Estimated by a model fitted to DFT

At the estimated HSE level, a Cu substitutional complexed with a Pt substitutional in diamond cubic silicon (Fd-3m) (remark: shallow levels aren't counted) shows a transition level above valence band (0/-1) of 0.5 eV.

According to ML-HSE, Li on Mo's site next to interstitial H in 2H-MoS2 (P63/mmc) has a binding energy (positive if they attract) (Li_Mo(-3) + H_i(+1) → Li_Mo–H_i(-2)) of 2.07 eV.

According to ML-predicted HSE, Li at the Zr position complexed with a native Zr interstitial in HfZrO4 (HZO) (Pc) (an ordered alloy) has a binding energy (positive if they attract) (between neutral defects) of 10.97 eV.

According to ML-r²SCAN, B migration by the interstitial mechanism in GeO2 (P3121) (α-quartz, charge +3) has a migration barrier of 0.83 eV.

According to ML-predicted HSE, Ti at the Zr position complexed with a Li interstitial defect in baddeleyite (zirconium dioxide) has a binding energy (positive if they attract) (Ti_Zr(0) + Li_i(+1) → Ti_Zr–Li_i(+1)) of 0.35 eV.

According to ML-estimated r²SCAN, interstitial S (S_{i}) diffusion in ZrSiO4 (zirconium orthosilicate) (I41/amd) (zircon-type, net charge 0) has a migration barrier of 0.49 eV.

According to surrogate HSE, Re at the In position complexed with a vanadium interstitial defect in c-indium(III) oxide has a binding energy (positive if they attract) (Fermi level at the conduction band's bottom) of 0.76 eV.

According to surrogate HSE, W on Hf's site next to interstitial Cu in monoclinic HfO2 (P21/c) (remark: shallow levels aren't counted) has a transition level above valence band (-2/-3) of 5.36 eV.

According to ML-estimated HSE, C at the Si position complexed with La at the Hf position in HfSiO4 (hafnium orthosilicate) (I41/amd) has a binding energy (positive if they attract) (between neutral defects) of 1.46 eV.

According to ML-estimated HSE, interstitial Mn (Mn_{i}) diffusion in LiTaO3 (lithium tantalate) (R3c) (rhombohedral, doubly positive) has a migration barrier of 1.8 eV.

At the surrogate HSE level, As at the O position complexed with a vacant O site in α-quartz silicon dioxide shows a binding energy (positive if they attract) (As_O(0) + v_O(0) → As_O–v_O(0)) of 1.46 eV.

At the ML-estimated r²SCAN level, interstitial Br (Br_{i}) diffusion in BN (boron nitride) (F-43m) (zinc-blende, singly positive) shows a migration barrier of 1.64 eV.